Machine-learning estimates, not calculations

Al(111)/Zn₂PN₃(100) stack; surrogate r2SCAN+rVV10 (remark: this method failed a lab check: work of separation); work of separation: 1.69 J/m²
ScSb(100)/RbCl(100) stack; surrogate r2SCAN+rVV10 (remark: this method failed a lab check: work of separation); work of separation: 0.25 J/m²
ErMg(110)/TaMoN(001) stack; surrogate r2SCAN+rVV10; work of separation: 2.41 J/m²
Pnma BaCu2S2(101) on P-421m BaS3(100); surrogate r2SCAN+rVV10; work of separation: 1.21 J/m²
ZrW₂(100)/Ir(110) stack; surrogate r2SCAN+rVV10; work of separation: 6.5 J/m²
Im-3m V(110) on C2/m Nb2Se(001); surrogate r2SCAN+rVV10; work of separation: 2.89 J/m²
Nb₂Se(100)/Nb₄O₅(100) stack; surrogate r2SCAN+rVV10; work of separation: 2.42 J/m²
Cu₆Sn₅(100)/AlInAs₂(100) [zincblende (110)] stack; surrogate r2SCAN+rVV10 (remark: this method failed a lab check: work of separation); work of separation: 1.24 J/m²
MgAl₂O₄(110)/BeTe(110) stack; surrogate r2SCAN+rVV10; work of separation: 1.43 J/m²
LaNi₂(111)/AlN(101̄0) stack; surrogate r2SCAN+rVV10 (remark: this method failed a lab check: work of separation); work of separation: 2.05 J/m²
Au(111) on top of Ta₂B(101); surrogate r2SCAN+rVV10 (remark: this method has passed no lab check, and failed one on pairs that react); work of separation: 3.52 J/m²
WC(101̄0)/La₂Si₂O₇(001) stack; surrogate r2SCAN+rVV10 (remark: this method failed a lab check: work of separation); work of separation: 1.15 J/m²
HfSiS(001)/ZrGeO₄(001) stack; surrogate r2SCAN+rVV10 (remark: this method failed a lab check: work of separation); work of separation: 1.43 J/m²
V₃Sb(100)/FePt(100) stack; surrogate r2SCAN+rVV10; work of separation: 4.51 J/m²
Al(111) on top of MgTiO₃(0001); surrogate r2SCAN+rVV10 (remark: this method failed a lab check: a work of adhesion's change between two substrates); work of separation: 0.71 J/m²
P-3m1 ThCu2P2(10-11) on R-3m Tl2O(0001); surrogate r2SCAN+rVV10; work of separation: 0.59 J/m²
Co₂Al₉(001)/PdHg(111) stack; surrogate r2SCAN+rVV10; work of separation: 3.19 J/m²
YPd₃(100)/AgInTe₂(001) stack; surrogate r2SCAN+rVV10 (remark: this method failed a lab check: work of separation); work of separation: 2.19 J/m²
Ni₃N(0001)/Mo(110) stack; surrogate r2SCAN+rVV10; work of separation: 5.36 J/m²
Ag(001) on GeO2(110) (rutile structure); surrogate r2SCAN+rVV10 (remark: this method failed a lab check: a work of adhesion's change between two substrates); work of separation: 1.09 J/m²
tetragonal BaTiO₃(100)/Sr₂NBr(0001) stack; surrogate r2SCAN+rVV10; work of separation: 0.35 J/m²
RhTe(101̄0)/YSe(100) stack; surrogate r2SCAN+rVV10; work of separation: 1.28 J/m²
Pm-3n Mo3Si(100) on P213 RhSi(111); surrogate r2SCAN+rVV10; work of separation: 4.44 J/m²
Gd₂BiO₂(103)/PdCu₃(110) stack; surrogate r2SCAN+rVV10; work of separation: 1.74 J/m²